# Surrogate-model predictions (not simulated directly)

* Be in Cu at 800 K: ML-r2SCAN ΔG<sub>seg</sub> (bulk → GB) -0.40 eV
* tantalum in aluminum at 450 K: ML-r2SCAN ΔG<sub>seg</sub> (bulk → GB) -0.32 eV
* sulfur in copper at 500 K: ML-r2SCAN ΔG<sub>seg</sub> (bulk → GB) -1.00 eV
* Sb in Cu at 750 K: ML-r2SCAN ΔG<sub>seg</sub> (bulk → GB) -0.71 eV
* calcium in copper at 700 K: ML-r2SCAN ΔG<sub>seg</sub> (bulk → GB) -1.35 eV
* tungsten in palladium at 450 K: ML-r2SCAN ΔG<sub>seg</sub> (bulk → GB) -0.17 eV
* lithium in copper at 450 K: ML-r2SCAN ΔG<sub>seg</sub> (bulk → GB) -0.26 eV
* manganese in aluminum at 800 K: ML-r2SCAN ΔG<sub>seg</sub> (bulk → GB) -0.09 eV
* titanium in gold at 700 K: ML-r2SCAN ΔG<sub>seg</sub> (bulk → GB) -0.13 eV
* sulfur in rhodium at 500 K: ML-r2SCAN ΔG<sub>seg</sub> (bulk → GB) -1.59 eV
* hydrogen in copper at 800 K: ML-r2SCAN ΔG<sub>seg</sub> (bulk → GB) -0.20 eV
* indium in silver at 650 K: ML-r2SCAN ΔG<sub>seg</sub> (bulk → GB) -0.12 eV
* Au in Ru at 500 K: ML-r2SCAN ΔG<sub>seg</sub> (bulk → GB) -0.72 eV
* aluminum in rhodium at 700 K: ML-r2SCAN ΔG<sub>seg</sub> (bulk → GB) -0.17 eV
* bromine in platinum at 900 K: ML-r2SCAN ΔG<sub>seg</sub> (bulk → GB) -0.91 eV
* Y in Ni at 750 K: ML-r2SCAN ΔG<sub>seg</sub> (bulk → GB) -1.68 eV